Crystal & Functional & Remark & Interfacial work of separation [J m-2] \\
\hline
Fm-3m platinum(110) grown on P2$_{1}$/c arsenic triselenide (010) & ML-r2SCAN+rVV10 & this method failed a lab check & 2.09 \\